Estimated by a model fitted to DFT

- monoclinic HfO2 [P21/c], F on O's site next to La on Hf's site: estimated hybrid DFT (HSE06) (remark: shallow levels aren't counted) (2-/0) level relative to the valence band maximum 5.6 eV